Estimates for ideal, clean interfaces

- Co2Si-structured Ni2Si (100)/Ir (001) interface: surrogate r2SCAN+rVV10 (remark: this method has passed no lab check, and failed one on pairs that react) W_sep 4.65 J/m2
- NaCl-type PaAs (100)/face-centered cubic Pd (110) junction: surrogate r2SCAN+rVV10 W_sep 4.05 J/m2
- bcc Cr (100)/B1 NdTe (100) junction: surrogate r2SCAN+rVV10 W_sep 1.5 J/m2
- hexagonal Co (0001)/cubic CsF (110) junction: surrogate r2SCAN+rVV10 (remark: this method failed a lab check: work of separation) W_sep 0.38 J/m2
- face-centered cubic Au (100)/tetragonal InGaP2 (001) [zincblende (100)] junction: surrogate r2SCAN+rVV10 (remark: this method failed a lab check: work of separation) W_sep 1.45 J/m2
- R-3c Zr3O(11-23) on Fm-3m TiC(100): surrogate r2SCAN+rVV10 W_sep 3.78 J/m2
- body-centered cubic W (110)/cubic FeS2 (100) junction: surrogate r2SCAN+rVV10 (remark: this method failed a lab check: work of separation) W_sep 2.97 J/m2
- tetragonal Nb3Si2 (100)/cubic Ge (111) junction: surrogate r2SCAN+rVV10 (remark: this method failed a lab check: work of separation) W_sep 2.8 J/m2
- monoclinic La2Si2O7 (011)/tetragonal Si3Ge (110) [diamond structure (100)] junction: surrogate r2SCAN+rVV10 W_sep 1.35 J/m2
- C (0001) (graphite type)/Pb (001) interface: surrogate r2SCAN+rVV10 (remark: this method failed its lab check) W_sep 0.33 J/m2
- B2 TmTl (110)/tetragonal ZnF2 (100) junction: surrogate r2SCAN+rVV10 (remark: this method failed a lab check: work of separation) W_sep 2.05 J/m2
- P4/nmm ZrSiS(001) on Pnma Ni2Si(101): surrogate r2SCAN+rVV10 W_sep 1.42 J/m2
- rhombohedral MoS2 (0001)/rhombohedral Sb2Te3 (0001) junction: surrogate r2SCAN+rVV10 W_sep 0.27 J/m2
- hexagonal Sc5Si3 (0001)/hexagonal TaSi2 (0001) junction: surrogate r2SCAN+rVV10 W_sep 3.13 J/m2
- rock salt-structured HfC (110)/CuPd (110) interface: surrogate r2SCAN+rVV10 (remark: this method has passed no lab check, and failed one on pairs that react) W_sep 4.24 J/m2
- hexagonal WSe2 (0001)/rhombohedral RbSmO2 (10-14) junction: surrogate r2SCAN+rVV10 W_sep 0.42 J/m2
- cubic ZrN (100)/body-centered cubic K (100) junction: surrogate r2SCAN+rVV10 W_sep 0.46 J/m2
- hexagonal LaCu2 (0001)/tetragonal RbAlF4 (001) junction: surrogate r2SCAN+rVV10 (remark: this method failed a lab check: work of separation) W_sep 0.22 J/m2
- orthorhombic Ag3Sn (021)/orthorhombic TlAgTe (101) junction: surrogate r2SCAN+rVV10 (remark: this method failed a lab check: work of separation) W_sep 0.87 J/m2
- F-43m CdSe(100) on Fm-3m CaS(100): surrogate r2SCAN+rVV10 W_sep 0.46 J/m2
- L12 VRh3 (110)/CaCu5-type ThIr5 (0001) junction: surrogate r2SCAN+rVV10 W_sep 5.3 J/m2
- orthorhombic Ti6Ge5 (010)/orthorhombic Nb2B3 (010) junction: surrogate r2SCAN+rVV10 W_sep 3.96 J/m2
- F-43m AlSb(100) on Fd-3m CoCr2O4(100): surrogate r2SCAN+rVV10 W_sep 2.57 J/m2
- tetragonal Pd4Se (110)/TiSi2 (111) [Fddd] junction: surrogate r2SCAN+rVV10 W_sep 3.77 J/m2